# Surrogate-model predictions for possibly hypothetical materials (not simulated directly)

We ran ML-r2SCAN+rVV10 on Sn₀.₁Ge₀.₂₇Se₀.₆₃ glass (remark: a learned potential made the glass) and found that its density is 4.53 g/cm³.